Machine-learning estimates for real and hypothetical materials (not first-principles results)

crystal	theory	remark	threshold voltage shift ΔVth [V]
stack with Sm oxide between amorphous SiO₂ and amorphous HfO₂	ML-r²SCAN	a learned potential made the glass; this method failed a lab check; the HfO2 is largely crystalline	-0.492
amorphous SiO2/HfO2 with an oxide layer of 75% P and 25% Na	ML-r²SCAN	a learned potential made the glass; this method failed a lab check; the HfO2 is largely crystalline	-0.829
amorphous SiO2/HfO2 with an oxide layer of 50% Al and 50% Sn, at 3.6×10¹⁴ cations/cm²	ML-r²SCAN	a learned potential made the glass; this method failed a lab check; the HfO2 is largely crystalline	0.047
a-SiO₂/a-HfO₂ heterostructure with a ternary oxide interlayer of 50 cation% Be and 50 cation% Lu	ML-r²SCAN	a learned potential made the glass; this method failed a lab check; the HfO2 is largely crystalline	-0.130
amorphous SiO2/HfO2 with an oxide layer of 75% Pb and 25% Ca	ML-r²SCAN	a learned potential made the glass; this method failed a lab check; the HfO2 is largely crystalline	-0.913
amorphous SiO2/HfO2 with an oxide layer of 75% Ac and 25% Sr	ML-r²SCAN	a learned potential made the glass; this method failed a lab check; the HfO2 is largely crystalline	-0.756
stack with Sc oxide between amorphous SiO₂ and amorphous HfO₂	ML-r²SCAN	a learned potential made the glass; this method failed a lab check; the HfO2 is largely crystalline	-0.118
a-SiO₂/a-HfO₂ heterostructure with a ternary oxide interlayer of 75 cation% Pm and 25 cation% Zr	ML-r²SCAN	a learned potential made the glass; this method failed a lab check; the HfO2 is largely crystalline	-0.441
a-SiO₂/a-HfO₂ heterostructure with a ternary oxide interlayer of 75 cation% Be and 25 cation% Rb	ML-r²SCAN	a learned potential made the glass; this method failed a lab check; the HfO2 is largely crystalline	-0.564
a-SiO₂/a-HfO₂ heterostructure with a ternary oxide interlayer of 50 cation% Pr and 50 cation% Sr	ML-r²SCAN	a learned potential made the glass; this method failed a lab check; the HfO2 is largely crystalline	-0.948
a-SiO₂/a-HfO₂ heterostructure with a ternary oxide interlayer of 75 cation% Th and 25 cation% Rb	ML-r²SCAN	a learned potential made the glass; this method failed a lab check; the HfO2 is largely crystalline	-0.840
amorphous SiO2/HfO2 with an oxide layer of 75% Ta and 25% Sm	ML-r²SCAN	a learned potential made the glass; this method failed a lab check; the HfO2 is largely crystalline	-0.194
a-SiO₂/a-HfO₂ heterostructure with a ternary oxide interlayer of 75 cation% Al and 25 cation% Po	ML-r²SCAN	a learned potential made the glass; this method failed a lab check; the HfO2 is largely crystalline	-0.397
amorphous SiO2/HfO2 with an oxide layer of 75% Al and 25% Sm	ML-r²SCAN	a learned potential made the glass; this method failed a lab check; the HfO2 is largely crystalline	-0.081
a-SiO₂/a-HfO₂ heterostructure with a ternary oxide interlayer of 50 cation% Pm and 50 cation% Zr	ML-r²SCAN	a learned potential made the glass; this method failed a lab check; the HfO2 is largely crystalline	-0.329
amorphous SiO2/HfO2 with an oxide layer of 50% In and 50% Cs	ML-r²SCAN	a learned potential made the glass; this method failed a lab check; the HfO2 is largely crystalline	-1.249